Estimated by a model fitted to DFT

Task: estimate the ML-estimated r2SCAN+rVV10 result for hexagonal yttrium disilicide (11-20) on a cubic iron(100) substrate.
Answer: work of separation 3.61 J/m²

Q: What does ML-estimated r2SCAN+rVV10 give for Pmmn Cu3Sn(100) on R-3m Pt2Te3(0001)?
A: The work of separation is 0.71 J/m².

Q: What does ML-estimated r2SCAN+rVV10 give for tetragonal CZTSe(100) on an orthorhombic silicon diselenide (110) substrate?
A: The work of separation is 0.23 J/m².

Q: What does ML-estimated r2SCAN+rVV10 give for cubic ZrRu(111) on a cubic MgAu(100) substrate?
A: The work of separation is 3.14 J/m².

Task: estimate the ML-estimated r2SCAN+rVV10 result for aluminum(111) on Sn-terminated titanium tin carbide (0001) (remark: this method has passed no lab check, and failed one on pairs that react).
Answer: work of separation 1.72 J/m²

Q: What does ML-estimated r2SCAN+rVV10 give for rhombohedral sodium yttrium sulfide (10-14) on an orthorhombic potassium niobate (100) substrate?
A: The work of separation is 0.46 J/m².

Q: What does ML-estimated r2SCAN+rVV10 give for hexagonal hafnium(10-11) on a tetragonal zinc tin phosphide (100) substrate (remark: this method failed a lab check: work of separation)?
A: The work of separation is 2.88 J/m².

Q: What does ML-estimated r2SCAN+rVV10 give for hexagonal magnesium diboride (10-11) on an orthorhombic Na2PtO2(001) substrate (remark: this method failed a lab check: work of separation)?
A: The work of separation is 1.32 J/m².

Q: What does ML-estimated r2SCAN+rVV10 give for cubic neodymium monosulfide (100) on a cubic niobium monoxide (100) substrate?
A: The work of separation is 2.4 J/m².

Task: estimate the ML-estimated r2SCAN+rVV10 result for cubic LaPb3(110) on a cubic rhodium(100) substrate.
Answer: work of separation 2.98 J/m²

Task: estimate the ML-estimated r2SCAN+rVV10 result for Pnma Ir2Si(001) on Pnma Ba3GeO(010) (remark: this method failed a lab check: work of separation).
Answer: work of separation 1.69 J/m²

Q: What does ML-estimated r2SCAN+rVV10 give for tungsten(110) [Im-3m] on a monoclinic Bi2In4S9(100) substrate (remark: this method failed a lab check: work of separation)?
A: The work of separation is 1.67 J/m².

Task: estimate the ML-estimated r2SCAN+rVV10 result for tetragonal tantalum arsenide (103) on a cubic indium monotelluride (111) substrate.
Answer: work of separation 1.1 J/m²

Q: What does ML-estimated r2SCAN+rVV10 give for Pm-3m LaSn3(110) on R-3m SrCN2(01-12) (remark: this method failed a lab check: work of separation)?
A: The work of separation is 0.69 J/m².

Task: estimate the ML-estimated r2SCAN+rVV10 result for Pm-3m TbMg(110) on Pm-3m TiIr3(111).
Answer: work of separation 3.63 J/m²

Q: What does ML-estimated r2SCAN+rVV10 give for R-3 BaSnF6(01-12) on Fm-3m LiCl(100)?
A: The work of separation is 0.5 J/m².

Q: What does ML-estimated r2SCAN+rVV10 give for tetragonal tantalum phosphide (001) on a tetragonal silver gallium selenide (110) substrate (remark: this method failed a lab check: work of separation)?
A: The work of separation is 2.62 J/m².

Task: estimate the ML-estimated r2SCAN+rVV10 result for cubic ZrRu(100) on a cubic thorium monoselenide (100) substrate.
Answer: work of separation 2.99 J/m²

Q: What does ML-estimated r2SCAN+rVV10 give for monoclinic alumina(100) on an orthorhombic potassium niobate (100) substrate?
A: The work of separation is 0.71 J/m².

Task: estimate the ML-estimated r2SCAN+rVV10 result for cubic Pd3Sn(110) on a cubic barium stannate (100) substrate (remark: this method failed a lab check: work of separation).
Answer: work of separation 1.81 J/m²

Q: What does ML-estimated r2SCAN+rVV10 give for tetragonal NbIr(110) on a tetragonal Hf2Ge(112) substrate?
A: The work of separation is 4.08 J/m².

Q: What does ML-estimated r2SCAN+rVV10 give for cubic calcium(111) on a tetragonal niobium arsenide (101) substrate?
A: The work of separation is 2.49 J/m².

Task: estimate the ML-estimated r2SCAN+rVV10 result for I4/mmm Gd2BiO2(103) on Pnma TiB(001).
Answer: work of separation 2.8 J/m²

Q: What does ML-estimated r2SCAN+rVV10 give for orthorhombic lanthanum rhodate (100) on an orthorhombic calcium titanate (100) substrate?
A: The work of separation is 3.11 J/m².